Rough figures, taken from calculations and perturbed at random

| Compound | Space group | System | Method | Binding energy (positive if they attract) (C_Al(-1) + O_i(-2) → C_Al–O_i(-3)) [eV] |
|---|---|---|---|---|
| α-Al2O3 | R-3c | one O atom in an interstitial position adjacent to a single C atom replacing Al | approximate HSE06 | 2.35 |